Estimated by a model fitted to DFT

We ran surrogate HSE on Cu on Hf's site next to Mg on Hf's site in monoclinic HfO2 in P21/c and found that its binding energy of the complex for neutral defects (positive = bound) is 1.1 eV.

We ran surrogate r²SCAN on V_Al-mediated Cd_Al diffusion in corundum alumina in R3̄c, rhombohedral (q=-4) and found that its migration barrier is 2.48 eV.

We ran estimated HSE on the gallium-strontium pair (GaC–SrC) in 3C-silicon carbide and found that its binding energy of the complex for Ga_C[0] + Sr_C[2+] → (Ga_C-Sr_C)[2+] (positive = bound) is 1.12 eV.